Estimates for ideal, clean interfaces

According to estimated r2SCAN+rVV10, hexagonal molybdenum mononitride (10-11)/cubic strontium titanate (110) (remark: this method failed a lab check: work of separation) has a work of separation of 1.8 J/m2.

According to estimated r2SCAN+rVV10, fcc copper (100)/orthorhombic BaAg<sub>2</sub> (112) has a work of separation of 2.1 J/m2.

At the estimated r2SCAN+rVV10 level, P-62m Pt2Ge(10-11) on Pm-3m RuAl(100) shows a work of separation of 4.4 J/m2.

According to estimated r2SCAN+rVV10, aluminum (001) in contact with magnesium fluoride (101) (remark: this method failed a lab check: a work of adhesion's change between two substrates) has a work of separation of 0.3 J/m2.

At the estimated r2SCAN+rVV10 level, monoclinic lanthanum niobate (110)/trirutile magnesium antimonate (001) shows a work of separation of 1.3 J/m2.

At the estimated r2SCAN+rVV10 level, α2-Ti<sub>3</sub>Al (10-10)/cubic LaZn (110) shows a work of separation of 2.6 J/m2.

According to estimated r2SCAN+rVV10, I4/mcm Ta2B(101) on I-42d AgGaSe2(101) (remark: this method failed a lab check: work of separation) has a work of separation of 2.6 J/m2.

According to estimated r2SCAN+rVV10, CrB-type tantalum monoboride (001)/orthorhombic Cu<sub>3</sub>Sn (021) has a work of separation of 3.6 J/m2.

According to estimated r2SCAN+rVV10, tetragonal Pd<sub>4</sub>Se (110)/rhombohedral B<sub>13</sub>C<sub>2</sub> (01-12) has a work of separation of 3.7 J/m2.

According to estimated r2SCAN+rVV10, trigonal dititanium oxide (0001)/trigonal SrZn<sub>2</sub>As<sub>2</sub> (10-11) (remark: this method failed a lab check: work of separation) has a work of separation of 1.9 J/m2.

According to estimated r2SCAN+rVV10, R-3m PdCoO2(01-12) on P4/nmm Ta2Se(001) has a work of separation of 0.7 J/m2.

At the estimated r2SCAN+rVV10 level, tetragonal CoPt (101)/hexagonal scandium monotelluride (10-10) shows a work of separation of 1.6 J/m2.

At the estimated r2SCAN+rVV10 level, α-SeO<sub>2</sub> (100)/monoclinic arsenic telluride (100) shows a work of separation of 0.2 J/m2.

According to estimated r2SCAN+rVV10, tetragonal niobium phosphide (001)/rutile cobalt(II) fluoride (110) (remark: this method failed a lab check: work of separation) has a work of separation of 2.1 J/m2.

According to estimated r2SCAN+rVV10, cubic lead selenide (100)/cubic rubidium calcium fluoride (110) has a work of separation of 0.5 J/m2.

According to estimated r2SCAN+rVV10, I4/mmm TiGa3(001) on Immm CsS(010) (remark: this method failed a lab check: work of separation) has a work of separation of 1 J/m2.

At the estimated r2SCAN+rVV10 level, orthorhombic IrGe (001)/cubic magnesium selenide (100) (remark: this method failed a lab check: work of separation) shows a work of separation of 0.7 J/m2.

At the estimated r2SCAN+rVV10 level, cubic tetrairon nitride (100)/tetragonal niobium phosphide (001) shows a work of separation of 4.3 J/m2.

At the estimated r2SCAN+rVV10 level, fcc copper (111)/half-Heusler YNiSb (100) (remark: this method failed a lab check: work of separation) shows a work of separation of 2.2 J/m2.

At the estimated r2SCAN+rVV10 level, cubic thorium mononitride (100)/monoclinic PbTi<sub>3</sub>O<sub>7</sub> (001) (remark: this method failed a lab check: work of separation) shows a work of separation of 2.5 J/m2.

At the estimated r2SCAN+rVV10 level, WC-type zirconium monotelluride (10-10)/hexagonal LaZn<sub>5</sub> (10-10) shows a work of separation of 1.4 J/m2.

At the estimated r2SCAN+rVV10 level, Pa-3 PtP2(110) on P63/mmc MoSe2(0001) shows a work of separation of 0.4 J/m2.

According to estimated r2SCAN+rVV10, cubic LaCd (110)/cubic YPd<sub>3</sub> (110) has a work of separation of 3.5 J/m2.

At the estimated r2SCAN+rVV10 level, orthorhombic calcium titanate (001)/cubic copper niobium selenide (110) shows a work of separation of 0.9 J/m2.